Rough figures, taken from calculations and perturbed at random

Compound	Symmetry	System	Functional	Remark	Result
C (carbon)	No. 227	substitutional N atom complexed with a substitutional S atom	approximate HSE	N_C–S_C(-1) has rearranged away from the named sites	binding energy (positive = bound) for n-type limit, EF = Ec 3.23 eV
zincblende cadmium telluride	-	In hopping between interstitial positions, 3+ charge state	approximate r²SCAN	In r2SCAN a form with the displaced host atom further from the guest, or the host further rearranged, lies up to 0.6 eV below the lowest compact form	ΔEm for 3D migration 0.67 eV
4H-silicon carbide	No. 186	C vacancy complexed with a H interstitial	approximate HSE	-	binding energy (positive = bound) for (V_C–H_i)³⁺ formed from V_C²⁺ + H_i¹⁺ 1.3 eV
2H-aluminum nitride	-	Al-site Zr complexed with the Al vacancy	approximate HSE	-	(0/1-) CTL below the CBM 3.69 eV